Approximate values from a learned model (not simulated directly):

[ML-r2SCAN+rVV10 with HSE06 band edges] I4/mcm Mo5Si3(110) on Pmn21 Cu2HgSiS4(110) (remark: this method failed a lab check): n-SBH = 0.6 eV
[ML-r2SCAN+rVV10 with HSE06 band edges] P6_3/mmc C (0001) on Pnma Ca2Ge (100), coincidence cell 2 (remark: this method failed a lab check): n-SBH = 0.9 eV
[ML-r2SCAN+rVV10 with HSE06 band edges] Fm-3m Rh(110) on C2/c Y2SiO5(10-1) (remark: this method failed a lab check): n-SBH = 2.8 eV
[ML-r2SCAN+rVV10 with HSE06 band edges] Pm-3m CoAl (110) on I4/mmm SnF4 (001) (remark: this method failed a lab check): n-SBH = 0.1 eV